compound  space group  system  method  remark  result
Ta8Ti7LaC16  P-1, no. 2  -  ML-DFT-r2SCAN  -  formation energy -0.7 eV/atom
NiSi2P3 (010) surface  Imm2, no. 44  -  ML-DFT-r2SCAN  -  surface energy 0.9 J/m2
hexagonal Ti3Se4(11-20) on a monoclinic Y2MoO6(110) substrate  -  -  ML-r2SCAN+rVV10 with HSE06 band edges  this method failed a lab check  electron barrier 0.3 eV
Ca5LaYPo4Te5Pb  Cm  (201) surface  ML-r2SCAN+rVV10  -  surface energy 0.5 J/m2
Tl2RuO6  P42/mnm  neutral Ru vacancy, Ru-rich  ML-DFT-r2SCAN  -  formation energy 7.5 eV
ScAl3 on InAlP2(001)  -  -  ML-r2SCAN with HSE06 band edges  this method failed a lab check  electron barrier 0.9 eV
C15H14InNOS  P-1, no. 2  -  ML-r2SCAN+rVV10  -  hole mass 8 m_e
TaHf2N3  Pmna, no. 53  -  ML-DFT-r2SCAN  -  shear modulus 181 GPa
Ba2SbAsF14  P2_12_12, no. 18  -  ML-DFT-r2SCAN  -  static dielectric constant 7
rhombohedral RbYS2(0001) on a cubic zinc selenide (110) substrate  -  -  ML-r2SCAN+rVV10 with HSE06 band edges  -  valence offset (film less substrate) 2.4 eV
hexagonal molybdenum monocarbide (10-10) on a cubic polonium dioxide (111) substrate  -  -  ML-r2SCAN+rVV10 with HSE06 band edges  this method failed a lab check  electron barrier 0.0 eV
Rh6Ta5Hf  Immm, no. 71  -  ML-DFT-r2SCAN  -  formation energy -0.6 eV/atom
Ga7Cu24Te (100) surface  Pm-3m, no. 221  -  ML-DFT-r2SCAN  -  surface energy 1.3 J/m2
KNbO3/Ba0.5Ca0.5Hf0.5Ti0.5O3 on Ba0.5Ca0.5Hf0.5Ti0.5O3(001)  -  -  an ML model of a dielectric-dependent hybrid + SOC  this method failed a lab check  hole barrier from the first layer into the second 0.3 eV
P6/mmm HfB2(10-11) on Pnma ThS2(001)  -  -  ML-r2SCAN+rVV10 with HSE06 band edges  this method failed a lab check  electron barrier 0.1 eV
Cu7Zn2Mn4  P31m, no. 157  -  ML-DFT-r2SCAN  -  plasma frequency 4.8 eV